Machine-learning estimates, not calculations

| crystal | functional | remark | interfacial work of separation [J m⁻²] |
|---|---|---|---|
| RbBr(110) grown on Rb<sub>3</sub>AuO(110) | ML-estimated r2SCAN+rVV10 | - | 0.2 |
| Al(111) grown on PdAs<sub>2</sub>(100) | ML-estimated r2SCAN+rVV10 | - | 1.6 |
| Bi<sub>12</sub>GeO<sub>20</sub>(100) grown on TlAlF<sub>4</sub>(001) | ML-estimated r2SCAN+rVV10 | - | 0.4 |
| tetragonal HfO<sub>2</sub>(001) grown on BiGaO<sub>3</sub>(100) | ML-estimated r2SCAN+rVV10 | - | 1.5 |
| monoclinic HfO<sub>2</sub>(10-1) grown on AlInN<sub>2</sub>(010) [wurtzite (10-10)] | ML-estimated r2SCAN+rVV10 | - | 2.1 |
| FeAl<sub>6</sub>(001) grown on CaCN<sub>2</sub>(11-20) | ML-estimated r2SCAN+rVV10 | this method failed a lab check: work of separation | 1.1 |
| TiN(100) grown on CoGe(110) | ML-estimated r2SCAN+rVV10 | - | 2.4 |
| α-W(111) grown on Ba<sub>2</sub>TiO<sub>4</sub>(001) | ML-estimated r2SCAN+rVV10 | this method failed a lab check: work of separation | 1.3 |
| PbS(111) grown on GaSb(111)A | ML-estimated r2SCAN+rVV10 | - | 0.7 |
| Pd<sub>3</sub>Sn(100) grown on SrMoO<sub>4</sub>(001) | ML-estimated r2SCAN+rVV10 | this method failed a lab check: work of separation | 0.9 |
| YGa<sub>2</sub>(10-11) grown on ThCl<sub>4</sub>(101) | ML-estimated r2SCAN+rVV10 | this method failed a lab check: work of separation | 0.6 |
| Tl(0001) on KBr(110) (rock salt structure) | ML-estimated r2SCAN+rVV10 | this method failed a lab check: a work of adhesion's change between two substrates | 0.3 |
| Fm-3m Co(100) on P63/mmc Tl(0001) | ML-estimated r2SCAN+rVV10 | - | 2.1 |
| Ti(10-10) grown on RuO<sub>2</sub>(100) | ML-estimated r2SCAN+rVV10 | - | 7.9 |
| Re(0001) grown on BaO(100) | ML-estimated r2SCAN+rVV10 | this method failed a lab check: work of separation | 1.1 |
| RuO<sub>2</sub>(100) grown on CaAg(001) | ML-estimated r2SCAN+rVV10 | - | 2.8 |
| Pt(001)/Y<sub>2</sub>SiO<sub>5</sub>(001) | ML-estimated r2SCAN+rVV10 | this method failed a lab check: a work of adhesion's change between two substrates | 1.2 |
| Y<sub>2</sub>GeO<sub>5</sub>(20-1) grown on CdTe(110) | ML-estimated r2SCAN+rVV10 | - | 0.6 |
| P6/mmm YCo5(10-10) on P42/mmc PtS(112) | ML-estimated r2SCAN+rVV10 | this method failed a lab check: work of separation | 3.5 |
| Fd-3m LuRh2(111) on Pnma SnS(100) | ML-estimated r2SCAN+rVV10 | this method failed a lab check: work of separation | 1.9 |
| Ba<sub>2</sub>ZrO<sub>4</sub>(001) grown on B<sub>6</sub>P(0001) | ML-estimated r2SCAN+rVV10 | - | 1.2 |
| SrMg(111) grown on TiRu(100) | ML-estimated r2SCAN+rVV10 | - | 3.1 |
| ZrS<sub>3</sub>(001) grown on InGaSb<sub>2</sub>(112) [zincblende (110)] | ML-estimated r2SCAN+rVV10 | - | 0.2 |
| ScRh<sub>3</sub>(111) grown on LuIr<sub>2</sub>(111) | ML-estimated r2SCAN+rVV10 | - | 4.5 |